{"compound": "SrHCl(001)/In2Ge2O7(110) heterojunction", "method": "ML-r²SCAN+rVV10 with HSE06 band edges", "valence offset (film less substrate) [eV]": 1.60}
{"compound": "RbTi8O16", "space_group": "No. 2", "method": "ML-r²SCAN+U", "predicted band gap [eV]": 0.37}
{"compound": "GaAs1−xSbx (x = 0.1875)/In0.125Al0.875As0.3125Sb0.6875 heterostructure on GaAs(001)", "method": "ML-HSE06+SOC", "remark": "this method failed a lab check", "hole barrier from the first layer into the second [eV]": -0.25}
{"compound": "HfV2Mo13W4", "space_group": "No. 74", "method": "ML-r²SCAN", "bulk modulus [GPa]": 263}
{"compound": "LaGaO3(001) with a NiTe2(0001) overlayer, coincidence cell 2", "method": "ML-r²SCAN+rVV10 with HSE06 band edges", "remark": "this method failed a lab check", "electron barrier [eV]": 2.72}
{"compound": "Al0.4375Ga0.5625As0.625Sb0.375/HgxCd1−xS (x = 0.5625) heterostructure on InP(001)", "method": "ML-HSE06+SOC", "remark": "this method failed a lab check", "hole barrier from the first layer into the second [eV]": 0.99}
{"compound": "Cr8Ti3O18", "space_group": "P1", "method": "ML-HSE06", "predicted band gap [eV]": 3.05}
{"compound": "Mg(0001)/Zr-terminated CaZrO3(010) (orthorhombic perovskite structure) stack", "method": "ML-r²SCAN+rVV10 with HSE06 band edges", "electron barrier [eV]": 1.20}
{"compound": "Ba2Zr6O13", "space_group": "No. 12", "method": "ML-r²SCAN+U", "remark": "without LO-TO splitting", "highest zone-center phonon frequency [cm⁻¹]": 766}
{"compound": "In0.5625Al0.4375As0.3125P0.6875/InAs on GaSb(001)", "method": "ML-HSE06+SOC", "remark": "this method failed a lab check", "hole barrier from the first layer into the second [eV]": -0.20}
{"compound": "SrTiO3(100)/CaWO4(001) heterojunction", "method": "ML-r²SCAN+rVV10 with HSE06 band edges", "valence offset (film less substrate) [eV]": 1.98}
{"compound": "Ca3Al2Ge3O12", "space_group": "No. 5", "method": "ML-r²SCAN", "mean electron effective mass [electron masses]": 0.42}
{"compound": "Fd-3m MgRh2O4(100) on Cmcm LaRh(010)", "method": "ML-r²SCAN+rVV10", "remark": "this method failed a lab check", "work of separation [J/m²]": 4.07}
{"compound": "FeCoVF6", "space_group": "No. 5", "method": "ML-r²SCAN+U", "predicted band gap [eV]": 1.62}
{"compound": "a-Te0.41Sb0.37S0.18As0.04", "method": "ML-r²SCAN+rVV10", "remark": "a learned potential made the glass", "formation energy [eV/atom]": -0.05}
{"compound": "VMo12Ge23 (011) surface", "space_group": "No. 1", "method": "ML-r²SCAN", "surface energy [J/m²]": 1.36}
{"compound": "SiNTe", "space_group": "No. 12", "method": "ML-r²SCAN+rVV10", "bulk modulus [GPa]": 22.2}
{"compound": "Ti2TaO2N", "space_group": "No. 38", "system": "oxygen vacancy diffusion, path: the easiest", "method": "ML-r²SCAN on a learned potential's paths", "migration barrier [eV]": 2.74}
{"compound": "La8GaAl7Te24", "space_group": "No. 221", "method": "ML-r²SCAN", "mean electron effective mass [electron masses]": 0.41}
{"compound": "Pm-3m RbMnF3(100) on Pm-3m BaZrO3(100), fit 3", "method": "ML-r²SCAN+rVV10 with HSE06 band edges", "valence offset (film less substrate) [eV]": 0.02}
{"compound": "Y4Zn2Cr3Cu3", "space_group": "P2221", "method": "ML-r²SCAN", "resistivity at 300 K [μΩ cm]": 101}
{"compound": "TaPt3 on SiGe(001)", "method": "ML-r²SCAN with HSE06 band edges", "remark": "this method failed a lab check", "electron barrier [eV]": 0.75}
{"compound": "SrPtAs2O5", "space_group": "Pmmn", "method": "ML-r²SCAN", "predicted band gap [eV]": 2.09}
{"compound": "LaAgPdGe2", "space_group": "I-4m2", "method": "ML-r²SCAN", "bulk modulus [GPa]": 102}